Output of a DFT surrogate for materials that may not exist (not first-principles results).

Q: What does ML-r2SCAN+rVV10 give for 86SrO-7WO₃-7GeO₂ glass (mol%) (remark: a learned potential made the glass)?
A: The tensile modulus is 54 GPa.

Task: estimate the ML-r2SCAN+rVV10 result for La₈₆C₁₄ glass (mass density 2.229 g cm⁻³) (remark: a learned potential made the glass).
Answer: tensile modulus 36 GPa

Q: What does ML-r2SCAN+rVV10 give for As₁₉Ge₉Se₇₂ glass (remark: a learned potential made the glass)?
A: The tensile modulus is 13 GPa.

Q: What does ML-r2SCAN+rVV10 give for 41.8B₂O₃-32.6ZnO-25.5SiO₂ glass (mol%) (remark: a learned potential made the glass)?
A: The tensile modulus is 45 GPa.